Estimated by a model fitted to DFT

ML-r²SCAN+rVV10 gives P63/mmc Sm(0001) on R-3m CuInO2(01-12) (remark: this method failed a lab check: work of separation) a work of separation per unit area of 3.03 J/m².
ML-r²SCAN+rVV10 predicts that ZrPtGe (100) [Pnma] deposited on FePt (001) [P4/mmm] has a work of separation per unit area of 4.65 J/m².
ML-r²SCAN+rVV10 gives LaTe (100) [Fm-3m] deposited on Ca3PN (100) [Pm-3m] (remark: this method failed a lab check: work of separation) a work of separation per unit area of 1.36 J/m².
ML-r²SCAN+rVV10 gives Nb3Sn (110) [Pm-3n] deposited on ScNiBi (110) [F-43m] (remark: this method failed a lab check: work of separation) a work of separation per unit area of 2.94 J/m².
ML-r²SCAN+rVV10 gives HfC (100) [Fm-3m] deposited on CuPN2 (101) [I-42d] (remark: this method failed a lab check: work of separation) a work of separation per unit area of 2.37 J/m².
ML-r²SCAN+rVV10 gives I4/mmm WSi2(101) on P63/mmc Ti2GaC(0001) a work of separation per unit area of 4.37 J/m².
ML-r²SCAN+rVV10 gives Ba2ZnSb2 (010) [Ibam] deposited on CdS (11-20) [P6_3mc] a work of separation per unit area of 0.93 J/m².
ML-r²SCAN+rVV10 predicts that YF3 (010) [Pnma] deposited on KHoS2 (10-14) [R-3m] has a work of separation per unit area of 0.45 J/m².
ML-r²SCAN+rVV10 predicts that W2C (101) [Pbcn] deposited on CoPt (101) [P4/mmm] has a work of separation per unit area of 4.01 J/m².
ML-r²SCAN+rVV10 gives NiSb (10-11) [P6_3/mmc] deposited on Li3N (11-20) [P6/mmm] (remark: this method failed a lab check: work of separation) a work of separation per unit area of 2.26 J/m².
ML-r²SCAN+rVV10 predicts that ZrSi2 (001) [Cmcm] deposited on La (0001) [P6_3/mmc] has a work of separation per unit area of 2.63 J/m².
ML-r²SCAN+rVV10 predicts that NbTe2 (20-1) [C2/m] deposited on MoGe2 (101) [Pnma] has a work of separation per unit area of 1.08 J/m².